Estimates, from a fitted model

ML-estimated shear modulus G [gigapascals]
Cs2AlI2Br3, 4.57
Ba0.92Ni4Sb2.67Sn9.33, 40.0
La2CaAl2S7, 29.8
TlYO3 (Pnma), 54
LiLaF4, 32.8
Li3Te2, 13.5
BaBi2, 17.0
Fe0.98Ni0.02, 78
Co2.8Ni0.2O4, 73
Eu0.95K0.05Mn2As2, 33.2
Sr4Sm2N4O, 46.2
VFe2Si0.7Ge0.3, 110
CeV2O7, 24.9
Eu2SrGa2O7, 67
SrLa2O4, 48.1
ScSiP3O11, 46.1